Machine-learning estimates for materials that may not exist.

Task: estimate the ML-r2SCAN+rVV10 result for amorphous Ta84Cu16 oxide (remark: a learned potential made the glass).
Answer: Young's modulus of elasticity 91 GPa

Task: estimate the ML-r2SCAN+rVV10 result for a-Ge9Te67Se24 (remark: a learned potential made the glass).
Answer: Young's modulus of elasticity 17.8 GPa

Q: What does ML-r2SCAN+rVV10 give for a-In28Sb4Te35S33 (remark: a learned potential made the glass)?
A: The Young's modulus of elasticity is 28.2 GPa.

Q: What does ML-r2SCAN+rVV10 give for amorphous 56SiO2·44HfO2 (remark: a learned potential made the glass)?
A: The Young's modulus of elasticity is 84 GPa.

Task: estimate the ML-r2SCAN+rVV10 result for amorphous 45SnO2·35MgO·20ZnO (remark: a learned potential made the glass).
Answer: Young's modulus of elasticity 125 GPa

Q: What does ML-r2SCAN+rVV10 give for amorphous 70.2SiO2·23.4TiO2·6.4Nb2O5 (remark: a learned potential made the glass)?
A: The Young's modulus of elasticity is 63 GPa.

Task: estimate the ML-r²SCAN result for Co77Nb5B8C10 metallic glass (remark: a learned potential made the glass; the modulus is about 15% above a fully relaxed glass's).
Answer: Young's modulus of elasticity 169 GPa

Task: estimate the ML-r2SCAN+rVV10 result for amorphous 62.4HfO2·30.1SiO2·7.5La2O3 (remark: a learned potential made the glass).
Answer: Young's modulus of elasticity 108 GPa